Estimated by a model fitted to DFT

{"compound": "trigonal SrMg2N2(0001) covered by trigonal GaAsO4(0001)", "method": "estimated r2SCAN+rVV10", "work of separation [J/m^2]": 1.9}
{"compound": "hexagonal Ti5Si3(10-11) covered by tetragonal MnPd(110)", "method": "estimated r2SCAN+rVV10", "work of separation [J/m^2]": 3.4}
{"compound": "Ag(001) bonded to CaWO4(112) (scheelite type)", "method": "estimated r2SCAN+rVV10", "remark": "this method failed a lab check: a work of adhesion's change between two substrates", "work of separation [J/m^2]": 0.6}
{"compound": "tetragonal AgAlS2(101) covered by CrB-type TaB(010)", "method": "estimated r2SCAN+rVV10", "remark": "this method failed a lab check: work of separation", "work of separation [J/m^2]": 2.6}
{"compound": "hexagonal LaBr3(10-10) covered by orthorhombic LaScO3(111)", "method": "estimated r2SCAN+rVV10", "work of separation [J/m^2]": 0.5}
{"compound": "tetragonal Ir3Si(110) covered by MAX-phase Ti2AlN(0001)", "method": "estimated r2SCAN+rVV10", "work of separation [J/m^2]": 6.5}
{"compound": "cubic TiIr3(100) covered by MoSi2-type TaNi2(110)", "method": "estimated r2SCAN+rVV10", "work of separation [J/m^2]": 5.6}
{"compound": "pyrochlore Ca2Ta2O7(110) covered by cubic La(110)", "method": "estimated r2SCAN+rVV10", "remark": "this method failed a lab check: work of separation", "work of separation [J/m^2]": 1.8}
{"compound": "P42/nmc HfO2(001) on R-3m NaErS2(10-14)", "method": "estimated r2SCAN+rVV10", "work of separation [J/m^2]": 0.7}
{"compound": "P63/mmc Co(0001) on Fm-3m Au(100)", "method": "estimated r2SCAN+rVV10", "work of separation [J/m^2]": 3.3}